ML estimates for possibly hypothetical materials:

## Ni$_3$Co$_6$Fe$_3$Ga (space group P$\bar{6}$2m)
ML-DFT-r2SCAN results
plasma frequency: 5.3 eV